Properties predicted by machine learning for materials that may not exist.

Formula & Functional & Remark & Result \\
\hline
Al0.6875Ga0.3125Sb/Zn0.1875Cd0.8125Se0.75Te0.25 on InP(001) & ML-HSE06+SOC & this method failed a lab check & conduction band offset of Zn$_{0.1875}$Cd$_{0.8125}$Se$_{0.75}$Te$_{0.25}$ with respect to Al$_{0.6875}$Ga$_{0.3125}$Sb -0.86 eV \\
ZnS0.125Te0.875/In0.4375Al0.5625As0.125Sb0.875 on InP(001) & ML-HSE06+SOC & this method failed a lab check & conduction band offset of In$_{0.4375}$Al$_{0.5625}$As$_{0.125}$Sb$_{0.875}$ with respect to ZnS$_{0.125}$Te$_{0.875}$ -0.30 eV \\
Ga$_{0.1875}$Al$_{0.8125}$P–Ga$_{0.3125}$Al$_{0.6875}$As heterointerface, (001) orientation, at the in-plane lattice constant of GaP & ML-HSE06+SOC & this method failed a lab check & conduction band offset of Al$_{0.6875}$Ga$_{0.3125}$As with respect to Al$_{0.8125}$Ga$_{0.1875}$P 0.15 eV \\
In$_{0.375}$Al$_{0.125}$Ga$_{0.5}$As$_{0.9375}$P$_{0.0625}$–Mg$_{0.75}$Hg$_{0.25}$S heterointerface, (001) orientation, at the in-plane lattice constant of GaAs & ML-HSE06+SOC & this method failed a lab check & conduction band offset of Hg$_{0.25}$Mg$_{0.75}$S with respect to In$_{0.375}$Al$_{0.125}$Ga$_{0.5}$As$_{0.9375}$P$_{0.0625}$ -0.06 eV \\
In0.9375Al0.0625As0.5P0.5/Hg0.0625Zn0.9375S0.375Te0.625 on AlP0.3125Sb0.6875(110) & ML-HSE06+SOC & this method failed a lab check & conduction band offset of Hg$_{0.0625}$Zn$_{0.9375}$S$_{0.375}$Te$_{0.625}$ with respect to In$_{0.9375}$Al$_{0.0625}$As$_{0.5}$P$_{0.5}$ 0.55 eV \\
ZnS0.1875Se0.8125/In0.5625Ga0.4375As on GaSb(001) & ML-HSE06+SOC & this method failed a lab check & conduction band offset of In$_{0.5625}$Ga$_{0.4375}$As with respect to ZnS$_{0.1875}$Se$_{0.8125}$ -0.58 eV \\
Al0.8125Ga0.1875As0.0625Sb0.9375/AlAs0.4375Sb0.5625 on InP(110) & ML-HSE06+SOC & this method failed a lab check & conduction band offset of AlAs$_{0.4375}$Sb$_{0.5625}$ with respect to Al$_{0.8125}$Ga$_{0.1875}$As$_{0.0625}$Sb$_{0.9375}$ 0.06 eV \\
In$_{0.4375}$Ga$_{0.5625}$As$_{0.1875}$P$_{0.8125}$–Al$_{0.8125}$In$_{0.1875}$Sb heterointerface, (110) orientation, at the in-plane lattice constant of InP & ML-HSE06+SOC & this method failed a lab check & conduction band offset of In$_{0.1875}$Al$_{0.8125}$Sb with respect to In$_{0.4375}$Ga$_{0.5625}$As$_{0.1875}$P$_{0.8125}$ 0.46 eV \\
GaAs0.75Sb0.25/In0.3125Ga0.6875As0.9375P0.0625 on In0.8125Ga0.1875P(001) & ML-HSE06+SOC & this method failed a lab check & conduction band offset of In$_{0.3125}$Ga$_{0.6875}$As$_{0.9375}$P$_{0.0625}$ with respect to GaAs$_{0.75}$Sb$_{0.25}$ -0.23 eV \\
InP–In$_{0.5}$Ga$_{0.5}$As$_{0.625}$Sb$_{0.375}$ heterointerface, (001) orientation, at the in-plane lattice constant of In$_{0.375}$Al$_{0.625}$As & ML-HSE06+SOC & this method failed a lab check & conduction band offset of In$_{0.5}$Ga$_{0.5}$As$_{0.625}$Sb$_{0.375}$ with respect to InP -0.08 eV \\
MgTe$_{0.9375}$Se$_{0.0625}$–Hg$_{0.375}$Cd$_{0.625}$S$_{0.3125}$Te$_{0.6875}$ heterointerface, (001) orientation, at the in-plane lattice constant of InAs$_{0.5}$Sb$_{0.5}$ & ML-HSE06+SOC & this method failed a lab check & conduction band offset of Hg$_{0.375}$Cd$_{0.625}$S$_{0.3125}$Te$_{0.6875}$ with respect to MgSe$_{0.0625}$Te$_{0.9375}$ -1.58 eV \\
AlP$_{0.1875}$As$_{0.8125}$–In$_{0.0625}$Al$_{0.625}$Ga$_{0.3125}$As heterointerface, (001) orientation, at the in-plane lattice constant of GaAs & ML-HSE06+SOC & this method failed a lab check & conduction band offset of In$_{0.0625}$Al$_{0.625}$Ga$_{0.3125}$As with respect to AlAs$_{0.8125}$P$_{0.1875}$ 0.28 eV \\
GaAs0.5625P0.4375/In0.6875Al0.3125As0.625P0.375 on In0.375Al0.625As(001) & ML-HSE06+SOC & this method failed a lab check & conduction band offset of In$_{0.6875}$Al$_{0.3125}$As$_{0.625}$P$_{0.375}$ with respect to GaAs$_{0.5625}$P$_{0.4375}$ -0.06 eV \\
Zn$_{0.125}$Cd$_{0.1875}$Mg$_{0.6875}$S–MgSe$_{0.375}$S$_{0.625}$ heterointerface, (001) orientation, at the in-plane lattice constant of GaAs & ML-HSE06+SOC & this method failed a lab check & conduction band offset of MgS$_{0.625}$Se$_{0.375}$ with respect to Zn$_{0.125}$Cd$_{0.1875}$Mg$_{0.6875}$S 0.35 eV \\
In0.625Al0.375As/Zn0.0625Cd0.25Mg0.6875Se on GaAs(001) & ML-HSE06+SOC & this method failed a lab check & conduction band offset of Zn$_{0.0625}$Cd$_{0.25}$Mg$_{0.6875}$Se with respect to In$_{0.625}$Al$_{0.375}$As 0.14 eV \\
In$_{0.0625}$Al$_{0.0625}$Ga$_{0.875}$As$_{0.9375}$Sb$_{0.0625}$–Ga$_{0.5}$In$_{0.5}$As heterointerface, (110) orientation, at the in-plane lattice constant of Ge & ML-HSE06+SOC & this method failed a lab check & conduction band offset of In$_{0.5}$Ga$_{0.5}$As with respect to In$_{0.0625}$Al$_{0.0625}$Ga$_{0.875}$As$_{0.9375}$Sb$_{0.0625}$ -0.27 eV \\
Si0.03125Ge0.875Sn0.09375/Si0.6875Ge0.3125 on Si0.5Ge0.5(110) & ML-HSE06+SOC & this method failed a lab check & conduction band offset of Si$_{0.6875}$Ge$_{0.3125}$ with respect to Si$_{0.03125}$Ge$_{0.875}$Sn$_{0.09375}$ 0.01 eV \\
In0.25Al0.125Ga0.625N/AlN on GaN(0001) & ML-HSE06+SOC & this method failed a lab check & conduction band offset of AlN with respect to In$_{0.25}$Al$_{0.125}$Ga$_{0.625}$N 1.72 eV \\
Cd$_{0.875}$Hg$_{0.125}$Se–Cd$_{0.1875}$Mg$_{0.8125}$Se$_{0.9375}$Te$_{0.0625}$ heterointerface, (001) orientation, at the in-plane lattice constant of GaSb & ML-HSE06+SOC & this method failed a lab check & conduction band offset of Cd$_{0.1875}$Mg$_{0.8125}$Se$_{0.9375}$Te$_{0.0625}$ with respect to Hg$_{0.125}$Cd$_{0.875}$Se 1.14 eV \\
InAs–CdSe heterointerface, (001) orientation, at the in-plane lattice constant of InP & ML-HSE06+SOC & this method failed a lab check & conduction band offset of CdSe with respect to InAs 0.16 eV \\
Al0.1875Ga0.8125As/Hg0.3125Zn0.6875S0.4375Te0.5625 on In0.3125Ga0.6875As(110) & ML-HSE06+SOC & this method failed a lab check & conduction band offset of Hg$_{0.3125}$Zn$_{0.6875}$S$_{0.4375}$Te$_{0.5625}$ with respect to Al$_{0.1875}$Ga$_{0.8125}$As -0.01 eV \\
Cd0.125Mg0.875Se0.875Te0.125/In0.25Al0.1875Ga0.5625Sb on In0.75Al0.25As(001) & ML-HSE06+SOC & this method failed a lab check & conduction band offset of In$_{0.25}$Al$_{0.1875}$Ga$_{0.5625}$Sb with respect to Cd$_{0.125}$Mg$_{0.875}$Se$_{0.875}$Te$_{0.125}$ 0.04 eV \\
Ge$_{0.96875}$Si$_{0.03125}$–Ge$_{0.40625}$Si$_{0.59375}$ heterointerface, (001) orientation, at the in-plane lattice constant of GaAs & ML-HSE06+SOC & this method failed a lab check & conduction band offset of Si$_{0.59375}$Ge$_{0.40625}$ with respect to Si$_{0.03125}$Ge$_{0.96875}$ -0.37 eV \\
Cd$_{0.8125}$Zn$_{0.1875}$Se–In$_{0.125}$Al$_{0.875}$As$_{0.6875}$Sb$_{0.3125}$ heterointerface, (001) orientation, at the in-plane lattice constant of Al$_{0.5625}$Ga$_{0.4375}$Sb & ML-HSE06+SOC & this method failed a lab check & conduction band offset of In$_{0.125}$Al$_{0.875}$As$_{0.6875}$Sb$_{0.3125}$ with respect to Zn$_{0.1875}$Cd$_{0.8125}$Se 0.80 eV \\